Estimated by a model fitted to DFT

monoclinic HfO2, nearest-neighbor pair of a Li atom at an interstitial site and interstitial C by surrogate HSE06 (remark: shallow levels aren't counted) => CBM-referenced depth of ε(+2/+1) 2.95 eV
zinc-blende SiC, nearest-neighbor pair of Fe replacing a Si atom and Au replacing a C atom by ML-HSE06 => pair binding energy at total charge -2 1.46 eV